Approximate values from a learned model for materials that may not exist (not calculations).

Crystal & Functional & Remark & Estimated Tauc band gap [eV] \\
\hline
amorphous Hf60Li40 oxide & ML-r2SCAN with HSE06's shift & a learned potential made the glass; this method failed a lab check & 5.57 \\
a-Al0.74B0.26O1.286N0.143 & ML-r2SCAN with HSE06's shift & a learned potential made the glass; this method failed a lab check & 5.73 \\